Estimated by a model fitted to DFT

When cubic BaMoO3(100) on a trigonal SrZn2P2(10-11) substrate is calculated with surrogate r2SCAN+rVV10 (remark: this method failed a lab check: work of separation), the ideal work of separation is 1.5 J/m^2.